Rough figures, taken from calculations and perturbed at random.

In the approximate r2SCAN+rVV10 with HSE06 band edges description of a film of rhombohedral MoS₂(0001) on RbO(013), the barrier height for electrons going from RbO to MoS₂ is -2.0 eV.
For the B-on-Si defect in atomic layer 3 (site 1, next to 4 Si atoms) of the Si/amorphous Ti₀.₅₀Si₀.₅₀ junction, sample 5, the electron injection barrier shift expected from approximate r2SCAN (Ansatz, on VASP's structure) is about 0.4 eV.
Q: What is the approximate r2SCAN (VASP, relaxed) electron injection barrier shift for a substitutional gallium impurity at the a-Ti₀.₆₂(Si,Ge)0.38-on-Si₀.₅Ge₀.₅ contact (sample 1, atomic plane 4, Si site 1, first shell of 2 Ge and 2 Si)? A: about 0.70 eV.
The value we adopt for the approximate r2SCAN with HSE06 band edges p-type Schottky barrier height of GaP(001) covered by Ni (remark: this method failed a lab check: a barrier's change between two contacts on one III–V crystal; this method failed a lab check: a barrier's change between two nitrides or other such compounds on Si or Ge) is 0.97 eV.
Question: For Zn in place of Ge or Si at the interface of Ge on Si(001) (0.84×10¹⁴ per cm²), what is the segregation energy from bulk Ge in approximate r²SCAN? Answer: 0.21 eV.
With exchange and correlation described by approximate HSE06, the (2-/0) transition level above the valence band for a substitutional calcium impurity at the zirconium site (Ca_Zr) in baddeleyite (zirconia) (remark: the host may rearrange around Ca_Zr(0)) is about 1.29 eV.
In the case of migration of the tantalum interstitial in hafnium oxide (P2₁/c, monoclinic, monoclinic, 5+ charge state), the migration barrier height along [1 0 1] from approximate r²SCAN is 2.2 eV.
We report the approximate r2SCAN+rVV10 work of separation per unit area for Zr₃O(0001) deposited on ScAlN₂(100) [wurtzite (11-20)] (remark: this method failed a lab check: work of separation) as 3.5 J/m².
In this work, the metastable (0/+) donor level above the valence band for a vacant oxygen site (Va_O) in disilicon dinitride oxide (Cmc2₁, orthorhombic) at the approximate PBE0 level is 1.9 eV.
When migration of the argon interstitial in strontium titanate (I4/mcm, tetragonal, tetragonal, neutral charge state) is treated with approximate r²SCAN, the migration barrier ΔE_m in all three dimensions (upper limit) is about 1.80 eV.
For a system consisting of migration of the nitrogen interstitial in hafnium silicate (I4₁/amd, tetragonal, zircon-type, 3+ charge state), the approximate r²SCAN three-dimensional migration energy is about 2.7 eV.
Within the approximate HSE06 approximation, the ΔE_seg (In₀.₅Ga₀.₅P bulk → interface) for Ge substituting for Ga or In at the In₀.₅Ga₀.₅P/GaAs(001) interface (areal density 1.56 × 10¹⁴ cm⁻²) takes the value about -0.05 eV.
If you need the unrelaxed work of adhesion for a largely disordered Ni₃Hf/amorphous ZrO₂ stack, with 4.5 O/nm² at the interface (remark: a learned potential made the glass), approximate r²SCAN gives about 3.60 J/m².
With the approximate r²SCAN functional, the solute energy within Al₀.₂₅Ga₀.₇₅N referenced to that within GaN for Si substituting for Al or Ga at the Al₀.₂₅Ga₀.₇₅N/GaN(0001) interface (areal density 2.85 × 10¹⁴ cm⁻²) works out to -0.01 eV.
This section concerns the aluminum–lutetium complex (Al_Hf–Lu_Hf) in monoclinic hafnium oxide, whose metastable (2-/-) double acceptor level below the conduction band in approximate HSE06 is about 4.2 eV.
